# Predictions of a model fitted to DFT for materials that may not exist

We ran ML-DFT (r2SCAN) on iron-cobalt-zirconium amorphous alloy (61 at.% Fe, 26 at.% Co and 13 at.% Zr) (remark: a learned potential made the glass; the modulus is about 15% above a fully relaxed glass's) and found that its Young's modulus is 137 GPa.
We ran ML-DFT (r2SCAN) on amorphous nickel-tantalum-phosphorus (45 at.% Ni, 7 at.% Ta and 48 at.% P) (remark: a learned potential made the glass; the modulus is about 15% above a fully relaxed glass's) and found that its Young's modulus is 118 GPa.